crystal, symmetry, system, method, E_vac − EF [eV]
Zr-Rh compound ZrRh, Pmma, (011)-oriented surface, ML-PBEsol, 3.72
Li7Zn22In8, Pm-3m, (221) surface, ML-r2SCAN, 3.93
Hf3Ge, P42/n, (201) surface, ML-r2SCAN, 3.77
Fe-Bi compound Fe5Bi8, C2/m, (001)-oriented surface, ML-r2SCAN+rVV10, 4.12